Estimated by a model fitted to DFT

ML-estimated r²SCAN+rVV10 gives P63/mmc Ru(0001) on C2/m NbSb2(10-1) an interfacial work of separation of 2.67 J/m².
ML-estimated r²SCAN+rVV10 predicts that C2/m TaSb2(10-1) on Im-3m Nb(110) has an interfacial work of separation of 2.38 J/m².
ML-estimated r²SCAN+rVV10 predicts that Fm-3m LiF(100) on R-3m NaLuS2(10-14) has an interfacial work of separation of 0.47 J/m².
ML-estimated r²SCAN+rVV10 predicts that Ti5Te4(110) with a Fe2B(001) overlayer has an interfacial work of separation of 2.1 J/m².
ML-estimated r²SCAN+rVV10 gives Pd(111) with a TiGe2(010) overlayer an interfacial work of separation of 3.56 J/m².
ML-estimated r²SCAN+rVV10 predicts that hexagonal BN(0001) with a WSi2(101) overlayer (remark: this method failed a lab check: work of separation) has an interfacial work of separation of 0.37 J/m².
ML-estimated r²SCAN+rVV10 predicts that Zn(0001) on YB2(10−11) (aluminium diboride structure) (remark: this method has passed no lab check, and failed one on pairs that react) has an interfacial work of separation of 2.06 J/m².
ML-estimated r²SCAN+rVV10 gives AgScO2(11-20) with a MgCN2(01-12) overlayer an interfacial work of separation of 1.12 J/m².
ML-estimated r²SCAN+rVV10 predicts that Ca3BN3(110) with a trigonal GeO2(10-10) overlayer has an interfacial work of separation of 1.81 J/m².
ML-estimated r²SCAN+rVV10 gives PrB6(111) with an YAg(111) overlayer an interfacial work of separation of 2.06 J/m².
ML-estimated r²SCAN+rVV10 predicts that TiIr3(100) with a Mo2N(001) overlayer has an interfacial work of separation of 4.45 J/m².
ML-estimated r²SCAN+rVV10 predicts that PtO2(110) with a Cs(100) overlayer (remark: this method failed a lab check: work of separation) has an interfacial work of separation of 2.39 J/m².
ML-estimated r²SCAN+rVV10 gives Pm-3n Mo3Ga(111) on R-3m RbHoO2(0001) (remark: this method failed a lab check: work of separation) an interfacial work of separation of 0.54 J/m².
ML-estimated r²SCAN+rVV10 gives Au(001) on CeO2(111) (fluorite structure) (remark: this method failed a lab check: a work of adhesion's change between two substrates) an interfacial work of separation of 0.82 J/m².
ML-estimated r²SCAN+rVV10 predicts that Ge2ON2(110) with a HfRu(110) overlayer (remark: this method failed a lab check: work of separation) has an interfacial work of separation of 2.9 J/m².
ML-estimated r²SCAN+rVV10 gives ScN(100) with a PtS(101) overlayer an interfacial work of separation of 1.07 J/m².